# Neural-network predictions (not calculations)

interface of In0.0625Al0.875Ga0.0625N with Al0.8125In0.1875N (substrate: ZnO(0001)) | ML-HSE06+SOC (remark: this method failed a lab check) | conduction-band offset (In0.1875Al0.8125N minus In0.0625Al0.875Ga0.0625N) -0.51 eV